strontium metasilicate (001) [P2<sub>1</sub>/c], from the bulk band edges by ML-HSE06 -> ionization energy 6.9 eV
SiO<sub>2</sub>(100) [P4<sub>2</sub>/mnm] covered by cubic LaH<sub>2</sub>(111), lattice match 3 by ML-r2SCAN+rVV10 (remark: this method failed a lab check) -> ideal work of separation (W<sub>sep</sub>) 1.2 J/m2
amorphous Ge<sub>0.56</sub>Sc<sub>0.24</sub>B<sub>0.13</sub>Al<sub>0.07</sub>O<sub>x</sub> by ML-r2SCAN+rVV10 (remark: a learned potential made the glass) -> E 75 GPa
amorphous Si<sub>0.44</sub>Ca<sub>0.3</sub>Ta<sub>0.26</sub>O<sub>x</sub> by ML-HSE06 (remark: a learned potential made the glass) -> estimated bandgap with tail states 5.2 eV
Co<sub>3</sub>Ta<sub>5</sub>Si<sub>2</sub> (110) [P4<sub>2</sub>/n] by ML-PBEsol -> WF 4.1 eV
SiC(110) [F-43m] covered by tetragonal Ni<sub>3</sub>P(110) by ML-r2SCAN+rVV10 (remark: this method failed a lab check) -> ideal work of separation (W<sub>sep</sub>) 2.8 J/m2
ZrN(100) contact to Bi<sub>2</sub>Se<sub>3</sub> monolayer by ML-r2SCAN+rVV10 -> unrelaxed W<sub>sep</sub> 1.7 J/m2
amorphous Si–Te–Se (5 at.% Si, 9 at.% Te and 86 at.% Se) by ML-r2SCAN+rVV10 (remark: a learned potential made the glass) -> E 12 GPa
SnAgCsF<sub>6</sub> [P312] by ML-r2SCAN -> CBM effective mass 0.7 mₑ
amorphous Ga–Ge–Sb–Se (9 at.% Ga, 23 at.% Ge, 11 at.% Sb and 57 at.% Se) by an ML model of a learned potential -> volumetric mass density 4.8 g/cm^3
SrCs<sub>2</sub>GeO<sub>4</sub> [P2<sub>1</sub>/m] by ML-r2SCAN -> estimated electronic band gap 4.2 eV
FeLa<sub>3</sub>O (100) [I4/mcm] by ML-r2SCAN -> γ<sub>surf</sub> 0.8 J/m2
tetragonal BiOI(001) with a cubic MgIn<sub>2</sub>S<sub>4</sub>(100) overlayer by ML-r2SCAN+rVV10 with HSE06 band edges -> E<sub>v</sub>(MgIn<sub>2</sub>S<sub>4</sub>) - E<sub>v</sub>(BiOI) -0.4 eV
In0.875Ga0.125As/Al0.1875Ga0.8125As0.5Sb0.5 on InP(001) by ML-HSE06 + SOC (remark: this method failed a lab check) -> E<sub>v</sub>(In<sub>0.875</sub>Ga<sub>0.125</sub>As) - E<sub>v</sub>(Al<sub>0.1875</sub>Ga<sub>0.8125</sub>As<sub>0.5</sub>Sb<sub>0.5</sub>) -0.2 eV
Rh(001) on top of ZnTiO<sub>3</sub>(0001) by ML-r2SCAN+rVV10 with HSE06 band edges -> n-type Schottky barrier height 2.1 eV
Al0.875Ga0.125Sb/In0.125Al0.6875Ga0.1875As0.625Sb0.375 on AlAs0.25Sb0.75(001) by ML-HSE06 + SOC (remark: this method failed a lab check) -> E<sub>v</sub>(Al<sub>0.875</sub>Ga<sub>0.125</sub>Sb) - E<sub>v</sub>(In<sub>0.125</sub>Al<sub>0.6875</sub>Ga<sub>0.1875</sub>As<sub>0.625</sub>Sb<sub>0.375</sub>) 0.2 eV
AlBe<sub>3</sub>PS<sub>3</sub> (11-20) [R3m] by ML-r2SCAN -> ionization energy 6.2 eV
Pt<sub>3</sub>K<sub>2</sub>S<sub>4</sub> [Fmmm], neutral Pt monovacancy, Pt-rich chemical potentials by ML-r2SCAN -> formation energy E<sub>f</sub> 1.9 eV
antimony trisulfide [R-3m], interstitial Sb (Sb<sub>i</sub>) diffusion, ion charge: 3, path: the easiest by ML-r2SCAN+rVV10 on a learned potential's paths -> migration energy barrier 0.6 eV
Ge<sub>14</sub>H<sub>12</sub>F<sub>2</sub>N<sub>2</sub>O [P-1] by ML-HSE06 -> estimated electronic band gap 1.9 eV
Nb<sub>3</sub>TiO<sub>6</sub> [R-3] by ML-HSE06, on the structure from r2SCAN -> HSE06 electronic dielectric constant 7.9
sillenite-type bismuth silicon oxide, As replacing Si, at the allowed chemical potentials that minimize its formation energy by ML-r2SCAN with HSE06 band edges (remark: further charges may be stable) -> defect formation energy at mid-gap -0.8 eV
Pb(001) on La2SiO5(−101) (X1 oxyorthosilicate structure) by ML-r2SCAN+rVV10 with HSE06 band edges -> n-type Schottky barrier height 2.8 eV
amorphous Sn50In22S28 by ML-r2SCAN+rVV10 (remark: a learned potential made the glass) -> energy of formation ΔE<sub>f</sub> -0.2 eV/atom
germanium selenide [Imm2] by ML-r2SCAN+rVV10 -> bulk modulus K 27 GPa
amorphous Fe–Co–Si–B (38 at.% Fe, 22 at.% Co, 26 at.% Si and 14 at.% B) by ML-r2SCAN (remark: a learned potential made the glass) -> volumetric mass density 6.7 g/cm^3
UAl2 [Cmmm], (010) surface by ML-r2SCAN -> WF 3.6 eV
Sn<sub>4</sub>ScLi<sub>3</sub> (11-20) [R-3m] by ML-r2SCAN -> WF 3.9 eV
manganese [Im-3m], single germanium impurity atom by ML-r2SCAN -> enthalpy of dissolution of the solute from its elemental form -0.5 eV
YLiC<sub>3</sub>Te<sub>2</sub> (102) [P2<sub>1</sub>/m] by ML-r2SCAN -> γ<sub>surf</sub> 0.4 J/m2
a-Al<sub>0.9</sub>P<sub>0.1</sub>O<sub>1.37</sub>N<sub>0.15</sub> in contact with GaN by ML-r2SCAN with hybrid band edges (remark: a learned potential made the glass; this method failed a lab check) -> conduction-edge offset (Al<sub>0.9</sub>P<sub>0.1</sub>O<sub>1.37</sub>N<sub>0.15</sub> relative to GaN) 2.8 eV
Tl<sub>2</sub>Hf<sub>4</sub>C<sub>3</sub> [R-3m] by ML-r2SCAN -> shear modulus G 85 GPa